Machine-learning estimates, not calculations

## cubic holmium monosulfide (100)/trigonal erbium oxyselenide (01-11) stack
ML-predicted r²SCAN+rVV10 results
remark: this method failed a lab check: work of separation
interfacial work of separation: 1.38 J m-2

## Cmcm NbB(111) on C2/m In2Si2O7(010)
ML-predicted r²SCAN+rVV10 results
remark: this method failed a lab check: work of separation
interfacial work of separation: 2.45 J m-2

## Fm-3m TiC(100) on P-3m1 Hf2N2S(0001)
ML-predicted r²SCAN+rVV10 results
remark: this method failed a lab check: work of separation
interfacial work of separation: 1.79 J m-2

## cubic Nb3Te(111)/trigonal SrZn2As2(0001) stack
ML-predicted r²SCAN+rVV10 results
remark: this method failed a lab check: work of separation
interfacial work of separation: 2.73 J m-2

## cubic TbZn(100)/cubic zinc sulfide (100) stack
ML-predicted r²SCAN+rVV10 results
remark: this method failed a lab check: work of separation
interfacial work of separation: 2.81 J m-2

## cubic CuAu3(100)/cubic LaRu2(100) stack
ML-predicted r²SCAN+rVV10 results
interfacial work of separation: 3.21 J m-2

## Pnma NdRhO3(100) on F-43m ScPtSb(110)
ML-predicted r²SCAN+rVV10 results
interfacial work of separation: 2.61 J m-2

## cubic copper(I) chloride (110)/tetragonal Cu2HgGeS4(110) stack
ML-predicted r²SCAN+rVV10 results
interfacial work of separation: 0.64 J m-2

## cubic silver(111)/orthorhombic iron carbide (010) stack
ML-predicted r²SCAN+rVV10 results
interfacial work of separation: 2.84 J m-2

## orthorhombic Ta5B6(010)/cubic bismuth iridate (100) stack
ML-predicted r²SCAN+rVV10 results
interfacial work of separation: 2.47 J m-2

## Cmcm YSi(001) on I41/amd Mo2N(001)
ML-predicted r²SCAN+rVV10 results
interfacial work of separation: 2.46 J m-2

## tetragonal Sr2ZnN2(001)/trigonal erbium oxyselenide (01-11) stack
ML-predicted r²SCAN+rVV10 results
interfacial work of separation: 0.92 J m-2

## tetragonal dimolybdenum nitride (101)/tetragonal calcium hydride bromide (001) stack
ML-predicted r²SCAN+rVV10 results
remark: this method failed a lab check: work of separation
interfacial work of separation: 0.5 J m-2

## tetragonal iron(II) fluoride (001)/cubic lutetium nitride (100) stack
ML-predicted r²SCAN+rVV10 results
interfacial work of separation: 2.17 J m-2

## zinc(0001) bonded to matlockite-structured lanthanum oxybromide (001)
ML-predicted r²SCAN+rVV10 results
remark: this method failed a lab check: a work of adhesion's change between two substrates
interfacial work of separation: 0.27 J m-2

## tetragonal germanium dioxide (110)/cubic calcium selenide (100) stack
ML-predicted r²SCAN+rVV10 results
interfacial work of separation: 0.63 J m-2

## gallium selenide (0001) (P63/mmc)/hexagonal zinc sulfide (10-10) stack
ML-predicted r²SCAN+rVV10 results
interfacial work of separation: 0.26 J m-2

## tetragonal Zr5Te4(110)/cubic tantalum carbide (100) stack
ML-predicted r²SCAN+rVV10 results
interfacial work of separation: 1.28 J m-2

## cubic TiIr3(111)/cubic LaPt2(111) stack
ML-predicted r²SCAN+rVV10 results
interfacial work of separation: 4 J m-2

## hexagonal molybdenum diselenide (0001)/hexagonal InGaO3(0001) stack
ML-predicted r²SCAN+rVV10 results
interfacial work of separation: 0.35 J m-2

## P4/mmm NbRu(101) on Fm-3m NaCl(110)
ML-predicted r²SCAN+rVV10 results
remark: this method failed a lab check: work of separation
interfacial work of separation: 0.76 J m-2

## tetragonal NbGa3(112)/trigonal MgO2H2(0001) stack
ML-predicted r²SCAN+rVV10 results
remark: this method failed a lab check: work of separation
interfacial work of separation: 0.35 J m-2

## silica(101) (I-42d)/orthorhombic RuGa2(010) stack
ML-predicted r²SCAN+rVV10 results
interfacial work of separation: 2.41 J m-2

## silver(001) bonded to monoclinic tungsten trioxide-structured tungsten trioxide (010)
ML-predicted r²SCAN+rVV10 results
remark: this method failed a lab check: a work of adhesion's change between two substrates
interfacial work of separation: 0.65 J m-2